Estimates for ideal, clean interfaces

Mn5Ge3(10-10) (P6_3/mcm) on gallium fluoride (01-12) (R-3c) was studied in surrogate r²SCAN+rVV10 (remark: this method failed a lab check: work of separation), where its work of interfacial separation equals 0.8 J m⁻².
Within surrogate r²SCAN+rVV10, Pm-3m ZrIr3(110) on R-3m KHoS2(10-14) (remark: this method failed a lab check: work of separation) is found to have a work of interfacial separation of 2 J m⁻².